# Approximate values from a learned model for real and hypothetical materials

CsCuMnO6 [C2] was studied in ML-DFT (r2SCAN), where its mass density equals 3.9 g/cc. orthorhombic Mg₅CoFe₁₂O₂₄ [Imm2] was studied in ML-r2SCAN+U, where its Curie-Weiss temperature θCW equals -339 K. Ti9TeSe17 [P3m1] was studied in ML-DFT (r2SCAN), where its reflectivity for light of wavelength 450 nm equals 29 %. Within ML-DFT (r2SCAN), cubic Al₈ZnFe₇Pt [Pm-3m] is found to have an interband contribution to ε2 at 5 eV of 10. cubic Li₃GdN₂ [Ia-3] was studied in ML-r2SCAN with spin–orbit coupling, where its r2SCAN band gap with spin-orbit coupling equals 2.2 eV. Within ML-DFT (r2SCAN), hexagonal Y₃MnGaS₇ [P6₃] is found to have an isochoric specific heat capacity (298 K) of 0.44 kJ/(kg K). Within ML-r2SCAN with spin–orbit coupling, orthorhombic KAlBr₄ [Pnma] is found to have a coefficient α of the linear-in-k spin splitting in the conduction band of 0.000 eV Å. Within ML-r2SCAN+rVV10, hexagonal RbSiOBr₄ [P-6] is found to have an estimated smallest direct gap of 1.9 eV. rhombohedral CsHoTe₂ [R-3m] (absolute temperature 300 K) was studied in ML-DFT (r2SCAN), where its lattice part of the thermal conductivity along c equals 1.8 W/(m K). monoclinic Ag₂Ir₂Ge [C2/c] was studied in ML-DFT (r2SCAN), where its interband contribution to ε2 at 1 eV equals 37. Within ML-r2SCAN+rVV10, W(110) on a PtSi(111) substrate (remark: this method failed a lab check) is found to have a contact angle of 87 degrees. Within ML-DFT (r2SCAN), cubic Mg₂CuSn [Fm-3m] is found to have a C44 of 26 GPa. Within ML-hybrid DFT (HSE06), cubic Cs₂Ag₂ZnAs₂ [Pm-3m] is found to have an estimated smallest direct gap of 1.9 eV. cubic ZnSc₂Se₄ [Fd-3m] was studied in ML-hybrid DFT (HSE06), where its electronic part of the polarisability (αel) equals 27 Å³ per formula unit. tetragonal TiNi₉Cu₂ [P4/mmm] was studied in ML-DFT (r2SCAN), where its bulk modulus B equals 209 GPa. Within ML-DFT (r2SCAN), orthorhombic Mg₂FeCu₂ [Immm] is found to have a resistivity × MFP, worst axis of 22 ×10⁻¹⁶ Ω m². Within ML-r2SCAN with spin–orbit coupling, monoclinic La₂AlIrO₆ [P2₁/c] is found to have a coefficient α of the linear-in-k spin splitting in the conduction band of 0.000 eV Å. orthorhombic TaPt₉Zn₂ [Pmm2] was studied in ML-DFT (r2SCAN), where its DOS at EF with SOC equals 0.7 per eV per atom. orthorhombic CaRh₅Ga₂ [Immm] was studied in ML-DFT (r2SCAN), where its density of states at the Fermi level equals 0.7 per eV per atom. MnSb2O6 [P-1] was studied in ML-DFT (r2SCAN), where its estimated minimum direct band gap with spin-orbit coupling equals 0.9 eV. Within ML-DFT (r2SCAN), tetragonal LiFeTeS [I-42d] is found to have a vibrational Helmholtz free energy at 1000 K of -368 meV per atom. Within ML-r2SCAN+rVV10 and r2SCAN, rhombohedral CdAl₄Sb₄S [R3m] is found to have a hole polaron coupling constant (Froehlich alpha) of 0.30. triclinic Mg₁₀In₃Si₉Pd₈ [P-1] was studied in ML-DFT (r2SCAN), where its vibrational Helmholtz free energy at 50 K equals 35 meV per atom. rhombohedral Gd₆O₈Cl [R-3] was studied in ML-DFT (r2SCAN), where its estimated band gap including spin-orbit coupling equals 0.0 eV. Within ML-r2SCAN shifted to the HSE06 gap, K2AgIn3F12 [R-3m] is found to have a maximum theoretical PV efficiency for a 0.5-micrometer-thick absorber (direct absorption only) of 0 %. Within ML-DFT (r2SCAN), YbBi2O4I [P4/mmm] (at 300 K) is found to have an isochoric heat capacity per unit volume of 2.0 MJ/(m³ K). Within ML-DFT (r2SCAN), cubic Sc₄Ni₇Ge₆ [Im-3m] is found to have a solar absorptance at zero transmittance of 45 %. rhombohedral ZnMg₃(CO₃)₄ [R32] was studied in ML-hybrid DFT (HSE06), where its birefringence equals 0.20. Within ML-DFT (r2SCAN), orthorhombic SrEr₂Se₄ [Pnma] (absolute temperature 300 K) is found to have a median vg (heat carriers) of 1.8 km s⁻¹. monoclinic Na₂Pb₂US₆ [C2/m] was studied in ML-r2SCAN+rVV10, where its bulk modulus divided by modulus of rigidity equals 1.8. Within ML-DFT (r2SCAN), YZrN [Pnma] is found to have a wavelength of the dip in reflectivity of 447 nm. Within ML-DFT (r2SCAN), trigonal Sr₂MgCu₃Sn₄ [P3m1] is found to have a bare intraband plasma frequency ħω_p of 4.5 eV.